silver(111)/sodium tantalate (120) by ML-r2SCAN+rVV10 (remark: this method failed a lab check) -> interfacial cleavage energy 0.5 J m-2
Tl(0001) on Ta2C(0001) (anti-CdI2 structure) by ML-r2SCAN+rVV10 (remark: this method failed a lab check) -> interfacial cleavage energy 2.3 J m-2
Ni(001) on Ta2C(01−12) (anti-CdI2 structure) by ML-r2SCAN+rVV10 (remark: this method failed a lab check) -> interfacial cleavage energy 4.4 J m-2
ruthenium aluminide (110)/lithium gallate (100) by ML-r2SCAN+rVV10 (remark: this method failed a lab check) -> interfacial cleavage energy 2.0 J m-2
magnesium(0001)/tellurium dioxide (100) by ML-r2SCAN+rVV10 (remark: this method failed a lab check) -> interfacial cleavage energy 3.8 J m-2
lead(001)/zirconium monosilicide (210) by ML-r2SCAN+rVV10 (remark: this method failed a lab check) -> interfacial cleavage energy 1.2 J m-2
Ni(001) on ZnF2(110) (rutile structure) by ML-r2SCAN+rVV10 (remark: this method failed a lab check) -> interfacial cleavage energy 1.0 J m-2
antimony(0001)/nickel monosilicide (011) by ML-r2SCAN+rVV10 (remark: this method failed a lab check) -> interfacial cleavage energy 1.0 J m-2
antimony(0001)/Ti-terminated Ti2SC(0001) by ML-r2SCAN+rVV10 (remark: this method failed a lab check) -> interfacial cleavage energy 2.2 J m-2
Ag(111) on RuSi(110) (caesium chloride structure) by ML-r2SCAN+rVV10 (remark: this method failed a lab check) -> interfacial cleavage energy 2.3 J m-2
nickel(001)/palladium silicide (0001) by ML-r2SCAN+rVV10 (remark: this method failed a lab check) -> interfacial cleavage energy 3.6 J m-2
CuZn(110)/barium oxide (001) by ML-r2SCAN+rVV10 (remark: this method failed a lab check) -> interfacial cleavage energy 0.8 J m-2